Machine-learning estimates, not calculations

At the estimated HSE06 level, the 1NN complex of substitutional Y on the Hf site with the In_Hf substitutional defect in monoclinic HfO2 shows a binding energy (positive if they attract) (In_Hf(0) + Y_Hf(0) → In_Hf–Y_Hf(0)) of 1.06 eV.